Estimated by a model fitted to DFT

Vacancy-mediated arsenic diffusion in SiC (F-43m) (3C, on C's site, paired with a vacancy of C, charge -1) was studied in ML-estimated r2SCAN, where its energy barrier for diffusion (excluding formation) equals 4.46 eV.
Within ML-predicted r2SCAN, vacancy-assisted Re on Si sites (with V_Si), q = 0 in silicon is found to have a diffusion barrier of 2.07 eV.
Within ML-estimated r2SCAN, migration of interstitial Al in Si2N2O (Cmc21) (orthorhombic, charge -1) is found to have an energy barrier for diffusion (excluding formation) of 1.43 eV.